Surrogate-model predictions

Compound, Theory, Remark, Ideal work of separation [J m-2]
In2O3 (110) (bixbyite type) with a Pt (111) overlayer, ML-estimated r2SCAN+rVV10, this method failed a lab check: a work of adhesion's change between two substrates, 1.62
ZrH2 (101) (I4/mmm)/MgAu (110) (Pm-3m) stack, ML-estimated r2SCAN+rVV10, -, 1.75
CrB (111) (Cmcm)/HfZrO4 (101) (P-1) [baddeleyite (-101)] stack, ML-estimated r2SCAN+rVV10, this method failed a lab check: work of separation, 1.89
Li2S (111) (Fm-3m)/Ge (111) (Fd-3m) stack, ML-estimated r2SCAN+rVV10, -, 0.5
RbTmO2 (10-14) (R-3m)/GaSb (110) (F-43m) stack, ML-estimated r2SCAN+rVV10, -, 0.54
Fm-3m PtIn2(110) on P42/m La2Pd2O5(100), ML-estimated r2SCAN+rVV10, this method failed a lab check: work of separation, 1.06
Ti3AlC (100) (Pm-3m)/MoTe2 (0001) (P63/mmc) stack, ML-estimated r2SCAN+rVV10, this method failed a lab check: work of separation, 0.98
Pnma Cr3C(010) on Pm-3m YMg(100), ML-estimated r2SCAN+rVV10, -, 3.38
P42/mnm MoO2(001) on Pm-3m RbCaF3(100), ML-estimated r2SCAN+rVV10, this method failed a lab check: work of separation, 1.13
Pd (111) (Fm-3m)/RuO2 (101) (P42/mnm) stack, ML-estimated r2SCAN+rVV10, -, 2.09
P-3m1 SiTe2(0001) on P21/m TaS3(10-1), ML-estimated r2SCAN+rVV10, -, 0.22
Ba3W2O9 (01-12) (R-3c)/BaZnF4 (010) (Cmc21) stack, ML-estimated r2SCAN+rVV10, -, 0.66
PdCoO2 (0001) (R-3m)/SeO2 (100) (P42/mbc) stack, ML-estimated r2SCAN+rVV10, this method failed a lab check: work of separation, 1.76
TiRe (111) (Pm-3m)/ZrB12 (111) (Fm-3m) stack, ML-estimated r2SCAN+rVV10, -, 5.61
LaTaO4 (100) (P21/c)/GaP (110) (F-43m) stack, ML-estimated r2SCAN+rVV10, -, 0.91
ScB2 (0001) (P6/mmm)/V3Ge (111) (Pm-3n) stack, ML-estimated r2SCAN+rVV10, -, 5.64
CaAg (111) (Cmcm)/PdCu3 (100) (Pm-3m) stack, ML-estimated r2SCAN+rVV10, -, 2.48
Zr5Al3C (0001) (P63/mcm)/Al (111) (Fm-3m) stack, ML-estimated r2SCAN+rVV10, -, 2.76
rock salt-structured LiCl (110) with a Cu (111) overlayer, ML-estimated r2SCAN+rVV10, this method failed a lab check: a work of adhesion's change between two substrates, 0.53
ZrMo2 (111) (Fd-3m)/LiPd (0001) (P-6m2) stack, ML-estimated r2SCAN+rVV10, -, 4.13
N-terminated TaN (11−21) (ε-TaN type) with an Ag (001) overlayer, ML-estimated r2SCAN+rVV10, "this method has passed no lab check, and failed one on pairs that react", 1.68
PdSb2 (110) (Pa-3)/SrPd2 (110) (Fd-3m) stack, ML-estimated r2SCAN+rVV10, -, 2.25
Pbcn W2C(101) on P41212 Ti5Si4(100), ML-estimated r2SCAN+rVV10, -, 4.87
I41/amd YSi2(103) on P63/mmc Ti2GaC(0001), ML-estimated r2SCAN+rVV10, -, 3.65